Surrogate-model predictions

- GeO2 (germanium(IV) oxide) [P3_121], interstitial P diffusion, α-quartz, q = +1: ML-predicted DFT-r2SCAN migration barrier 1.44 eV
- ZnSe (zinc monoselenide) [F-43m], interstitial Ge diffusion, zinc-blende, q = 0: estimated DFT-HSE06 migration barrier 0.64 eV
- AlN (aluminium nitride) [P6_3mc], Cl–vacancy pair moving on the N sublattice, wurtzite, q = +3: estimated DFT-r2SCAN migration barrier 4.44 eV
- LaAlO3 (lanthanum aluminium oxide) [R-3c], interstitial Sr diffusion, rhombohedral, q = +2: ML-estimated DFT-r2SCAN migration barrier 1.75 eV